Predictions of a model fitted to DFT for possibly hypothetical materials (not calculations)

Cu2ZnGeS4 (copper zinc germanium sulfide) in I-4, (100) surface
functional: ML-DFT (r2SCAN)
surface energy: 0.83 J/m^2

Th2PN2H in Cmcm
functional: ML-DFT (r2SCAN)
formation enthalpy: -1.53 eV per atom

FeGa3Ba8Sb4O24(100) surface in P-1
functional: ML-r2SCAN+U
surface energy: 1.12 J/m^2

K18SbP5 in P-6m2, (10-11) surface
functional: ML-r2SCAN+rVV10
surface energy: 0.29 J/m^2

Zn3Cs2F8 in C2/m
functional: ML-hybrid DFT (HSE06)
estimated VBM–CBM gap: 6.42 eV

AuSr2Ge3 in P6/mmm
functional: ML-DFT (r2SCAN)
remark: without LO-TO splitting
highest-frequency Γ mode without LO–TO splitting: 240 cm⁻¹

a-Sr0.8Mg0.2O0.885N0.077
functional: ML-r2SCAN+rVV10
remark: a learned potential made the glass
Young's modulus: 59 GPa

Sn2Au3Si(11-1) surface in C2/c
functional: ML-DFT (r2SCAN)
surface energy: 0.60 J/m^2

CrTc3Mo4Pt4O24 in P63
functional: ML-r2SCAN+U
CBM effective mass: 5.7 mₑ

Na3La2PuS6 in C2/m
functional: ML-r2SCAN+rVV10
shear modulus: 26.2 GPa

SnZn2Sb2O9(100) surface in C2/c
functional: ML-DFT (r2SCAN)
surface energy: 1.01 J/m^2

β-Al0.25In0.25Ga1.5O3/β-AlGaO3 on β-Al0.5Ga1.5O3(001)
functional: an ML model of a dielectric-dependent hybrid+SOC
remark: this method failed a lab check
band offset VBM(β-Al0.25In0.25Ga1.5O3) − VBM(β-AlGaO3): 0.16 eV